Q: What is the ML-estimated highest phonon frequency of NaPrGe2?
A: 250 cm⁻¹. So the ML-estimated highest phonon frequency of FeGdMo2H2O10 is 1342 cm⁻¹.